Estimates from a network trained on simulations (not first-principles results):

At the ML-r²SCAN level, Sc7In9Ag3Rh3 [P63/mmc] shows a heat of formation of -0.55 eV per atom.
According to ML-r2SCAN+rVV10, V$_4$Ga$_3$Sn$_8$BO$_{24}$ [P2$_1$/m] has a heat of formation of -2.04 eV per atom.
At the ML-r²SCAN level, YZn$_3$Ga$_2$ [C2/m] shows a heat of formation of -0.39 eV per atom.
At the ML-r2SCAN+rVV10 level, GaSiSb [R$\bar{3}$m] shows a heat of formation of -0.01 eV per atom.
At the ML-r²SCAN level, Ti$_2$CrGe$_5$Pt$_2$Au$_6$ [P3m1] shows a heat of formation of -0.28 eV per atom.
At the ML-r2SCAN+U level, monoclinic MgNiPuO₆ [C2/c] shows a heat of formation of -2.08 eV per atom.
At the ML-r²SCAN level, Al$_2$B$_2$IrRu [Amm2] shows a heat of formation of -0.50 eV per atom.
At the ML-r²SCAN level, Ag$_2$ZnGa [Pmm2] shows a heat of formation of 0.02 eV per atom.
At the ML-r2SCAN+rVV10 level, CsRb$_3$In$_4$TeSe$_7$ [C2/c] shows a heat of formation of -1.06 eV per atom.
At the ML-r2SCAN+rVV10 level, Li3SiAg15Br6Cl16 [Amm2] shows a heat of formation of -0.86 eV per atom.
At the ML-r2SCAN+rVV10 level, BaCdH$_4$ [C2/m] shows a heat of formation of -0.34 eV per atom.
At the ML-r2SCAN+rVV10 level, Fe6Co6SiP5 [P-62m] shows a heat of formation of -0.42 eV per atom.